crystal & symmetry & method & imaginary part of the dielectric constant due to interband transitions at 1.25 eV \\
\hline
YZn2Ge & P4/mmm & ML-r²SCAN & 30.5 \\
ZrMoFeGa & Pna2_1, #33 & ML-r²SCAN & 35.4 \\
UGe & Pm-3m, #221 & ML-r2SCAN+rVV10 & 29.6 \\
AuBrF & Imma, #74 & ML-r2SCAN+rVV10 & 1.86 \\
Hf2Pt3P & P4mm, #99 & ML-r²SCAN & 20.0 \\
Sc5Zn5Au3 & P4/mmm & ML-r²SCAN & 25.5 \\
Sr11Zn3Ga8Ni2Sn4 & Pc, #7 & ML-r²SCAN & 24.7 \\
Y3SiGa12 & P4/mmm & ML-r²SCAN & 54.5 \\
NbIr8 & I4/mmm, #139 & ML-r²SCAN & 52.9 \\
Sr6S5F & C2/m & ML-r2SCAN+rVV10 & 0.197 \\
ordered K0.25LiRb0.75F3 & Im-3, #204 & ML-r²SCAN & 0.570 \\
Ti6Se5 & C2/m, #12 & ML-r²SCAN & 27.5 \\
ordered Pd7In0.5Al0.5 & P4/mmm, #123 & ML-r²SCAN & 33.4 \\
TmMn2BN & Cmcm, #63 & ML-r²SCAN & 25.8 \\
Mg3Au4 & R-3, #148 & ML-r²SCAN & 31.9 \\
Co3Bi2Sb & Immm, #71 & ML-r2SCAN+rVV10 & 29.3 \\
Ca3CdBiTe5Se & P6_3/mmc, #194 & ML-r2SCAN+rVV10 & 2.71 \\
Sr2Fe3Cu & R-3m, #166 & ML-r²SCAN & 26.3 \\
HfMg8GeB6As9 & P4/mmm, #123 & ML-r²SCAN & 8.0 \\
ScHfSC & P6_3mc, #186 & ML-r²SCAN & 3.54 \\
Mg3Ga3Cu24Ni2 & P4/mmm, #123 & ML-r²SCAN & 14.7 \\
ordered Rh2ZnSn0.5Si0.5 & P4/mmm, #123 & ML-r²SCAN & 17.8 \\
Mg4NiAg2 & R-3m & ML-r²SCAN & 25.6 \\
Ir5Sn3 & Cmmm, #65 & ML-r²SCAN & 29.8 \\
MgNiPtZn & I-4m2, #119 & ML-r²SCAN & 24.5 \\
Hf2SnC & C2, #5 & ML-r²SCAN & 19.7 \\
Ag3AuZn3 & Cmmm, #65 & ML-r²SCAN & 24.0 \\
V4MoB3 & Pmmm, #47 & ML-r²SCAN & 35.3 \\
Ca2Ir3SGe4 & P-4m2 & ML-r²SCAN & 29.2 \\
CoIrZn6 & Pmm2, #25 & ML-r²SCAN & 36.4 \\
Co2Ni6Pt & C2/m & ML-r²SCAN & 37.2 \\
Sc6SnSi2Te3 & C2/m, #12 & ML-r2SCAN+rVV10 & 18.1 \\